A fitted model's guesses for real and hypothetical materials (not calculations)

Within ML-r2SCAN meta-GGA, Ho2CuO2Cl(0001) surface in R-3m (remark: 4f levels left out) is found to have an ionization energy of 5.15 eV.
Within ML-r2SCAN+rVV10, Mn as a dilute alloying solute in As in Cmce is found to have a dissolution energy from the elemental solute of 0.40 eV.
Within ML-r2SCAN+rVV10 with HSE06 band edges, rutile RuO2(100) on a hexagonal SrIn2P2(10-10) substrate, lattice match 4 (remark: this method failed a lab check) is found to have an n-type Schottky barrier of 1.42 eV.
the interface between Ag(001) and AlN(10−10) (wurtzite structure) was studied in ML-r2SCAN+rVV10 with HSE06 band edges, where its n-type Schottky barrier equals 3.14 eV.
C18H30CdN4O6S2(001) surface in P-1 (from the bulk band edges) was studied in ML-r2SCAN+rVV10, where its ionization energy equals 5.61 eV.
Within ML-r2SCAN meta-GGA, CaMnTe2 in P-4m2 is found to have an electron effective mass m* of 1.42 mₑ.
Within ML-r2SCAN meta-GGA, SnTi on amorphous Al2O3 (remark: a learned potential made the glass) is found to have an unrelaxed interfacial separation energy per unit area of 0.80 J/m^2.
Within ML-r2SCAN meta-GGA, the (010) surface of Sr2Ni4Ge5W in Pmc21 is found to have a specific surface energy of 1.09 J/m^2.
The (01-12) surface of ZnGeF6 in R-3 (from the bulk band edges) was studied in ML-HSE06 hybrid DFT, where its ionization energy equals 11.92 eV.
SnSc3N4 in Pm-3m was studied in ML-r2SCAN-L, where its estimated band gap Eg equals 0.00 eV.
Within ML-r2SCAN meta-GGA, YRuRhGe2 in I-4m2 is found to have a compression modulus of 147 GPa.
ZrCo2B2 in I4/mmm was studied in ML-r2SCAN, from the Fermi surface, where its mean plasma frequency equals 5.36 eV.
Within ML-r2SCAN meta-GGA, a crystalline Ti3Mo gate on a-ZrO2 (remark: a learned potential made the glass) is found to have an unrelaxed interfacial separation energy per unit area of 4.48 J/m^2.
Nb10CoTe8W in Cmmm was studied in ML-r2SCAN meta-GGA, where its modulus of rigidity (G) equals 29.9 GPa.
Within ML-r2SCAN meta-GGA, amorphous Ca57Al43 (remark: a learned potential made the glass) is found to have a mass density of 2.05 g/cm3.
Within ML-r2SCAN+U, CdVCrO5 in P-1 (remark: without LO-TO splitting) is found to have a maximum zone-center phonon frequency (no LO-TO splitting) of 894 cm^-1.
Nb4CrRu3 in P4/mmm was studied in ML-DFT (PBEsol), where its modulus of rigidity (G) equals 77 GPa.
Within ML-DFT (PBEsol), Co3Sn4 in C2/m is found to have a resistivity ρ at 300 K of 44.2 μΩ cm.
Within ML-HSE06 with spin–orbit coupling, the Zn0.0625Cd0.9375Te/In0.5625Al0.1875Ga0.25As0.8125Sb0.1875 interface grown on Zn0.375Cd0.625Te(001) (remark: this method failed a lab check) is found to have a valence band offset of Zn0.0625Cd0.9375Te with respect to In0.5625Al0.1875Ga0.25As0.8125Sb0.1875 of -0.33 eV.
Within ML-r2SCAN+rVV10, amorphous 84Al2O3·16Y2O3 (remark: a learned potential made the glass) is found to have a Young's modulus of elasticity of 143 GPa.
ZrAs(10-10) surface in P63/mmc was studied in ML-r2SCAN meta-GGA, where its work function equals 4.06 eV.
Sc10GaTe2As5 in C2/m was studied in ML-r2SCAN meta-GGA, where its resistivity ρ at 300 K equals 66 μΩ cm.
Within ML-HSE06 with spin–orbit coupling, In0.625Al0.375As0.5625Sb0.4375/Zn0.375Mg0.625Se0.375Te0.625 on In0.28Al0.72As(001) (remark: this method failed a lab check) is found to have a conduction band offset of Zn0.375Mg0.625Se0.375Te0.625 with respect to In0.625Al0.375As0.5625Sb0.4375 of 0.46 eV.
Sr2CrN3 in P-1 was studied in ML-r2SCAN meta-GGA, where its compression modulus equals 96 GPa.